ML-DD-RSH-CAM predicts that interstitial H (H_{i}) in HgNa2O2 in I4/mmm (remark: further charges may be stable) has an acceptor level (0/-) above Ev of 4.1 eV.